Compound & Space group & Functional & Result \\
\hline
monoclinic B16 Po1 Te15 & Cm & ML-r2SCAN meta-GGA & high-frequency dielectric constant ε∞ (r2SCAN) 9.1 \\
La2TiPt3Cu4 & P-4m2 & ML-r2SCAN meta-GGA & plasma energy 2.99 eV \\
orthorhombic Cl1 I1 Mg1 & Ima2 & ML-r2SCAN+rVV10 & estimated energy band gap 4.56 eV \\
Ti5VC5 & C2/m & ML-r2SCAN meta-GGA & intrinsic resistivity at 300 K 36.8 μΩ·cm \\